boron subarsenide (B6As), germanium incorporated on the arsenic sublattice by ML-HSE (remark: further charges may be stable) → transition level above valence band (0/-1) 0.7 eV
Ti2RhIrAs2 (Pm), C on As's site by ML-r2SCAN with HSE06 band edges (remark: further charges may be stable) → transition level above valence band (0/-1) 0.3 eV
FrScF4 (Cmcm), F vacancy by ML-HSE (remark: further charges may be stable) → transition level above valence band (0/-1) 8.0 eV
YAgO2 (R-3m, No. 166), silver self-interstitial by ML-r2SCAN with HSE06 band edges (remark: further charges may be stable) → transition level above valence band (0/-1) 3.0 eV